compound, space group, system, method, remark, result
amorphous SiO2/HfO2 with an oxide layer of 75% B and 25% Y, -, -, ML-r²SCAN, a learned potential made the glass; this method failed a lab check; the HfO2 is largely crystalline, shift in threshold voltage -0.229 V
GaN/a-Dy0.8B0.2O1.1 interface, -, -, ML-r2SCAN with hybrid band edges, a learned potential made the glass; this method failed a lab check; 4f levels left out, conduction-edge offset (Dy0.8B0.2O1.1 minus GaN) 1.51 eV
amorphous SiO2/HfO2 with an oxide layer of 50% Sc and 50% In, -, -, ML-r²SCAN, a learned potential made the glass; this method failed a lab check; the HfO2 is largely crystalline, shift in threshold voltage -0.118 V
bilayer AlCu2S4, -, -, ML-r2SCAN+rVV10, this method failed a lab check, ideal work of separation 0.349 J m-2
FeV(BO3)2, R32, -, ML-r2SCAN+U, -, shear modulus μ 92 GPa
VCo2CuNi3Ir6, "P-4m2, No. 115", "Cu_Ir + Ir_Cu antisite pair, charge: 0", ML-r²SCAN, -, energy required to interchange two atoms on nearby lattice sites -0.27 eV
Ba4Zr4Ge7RuO28, "P1, No. 1", -, ML-r²SCAN, -, bulk modulus B_0 80 GPa
ordered Hf0.5Ti0.5O2(010), "P2/c, No. 13", from the bulk band edges, ML-HSE06, -, VBM depth below vacuum 8.92 eV
junction between In0.1875Ga0.8125As0.5625P0.4375 and Al0.8125Ga0.1875As0.8125P0.1875 grown on GaAs(001), -, -, ML-HSE06+SOC, this method failed a lab check, conduction band offset of Al0.8125Ga0.1875As0.8125P0.1875 with respect to In0.1875Ga0.8125As0.5625P0.4375 0.06 eV
LiHgMnAlTe4, I-4, (110) surface, ML-r2SCAN+rVV10, -, surface energy per unit area 0.45 J m-2
cesium lithium arsenide (Cs2LiAs), "Cmcm, No. 63", -, ML-HSE06, -, enthalpy of formation -0.50 eV per atom
Be6Zn2In3P9S26, P21/m, "neutral S vacancy, S-rich", ML-HSE06+D3, -, E_form 1.28 eV